ML estimates for materials that may not exist

We ran ML-DFT (r2SCAN) on Al6Ta4O19 [P-31m] and found that its predicted bandgap is 4.3 eV. We ran ML-r2SCAN+rVV10 on face-centered cubic Au(111) covered by cubic TiW(100) [bcc (100)], coincidence cell 3 (remark: this method failed a lab check) and found that its work per unit area to separate the interface into two free surfaces is 3.7 J/m².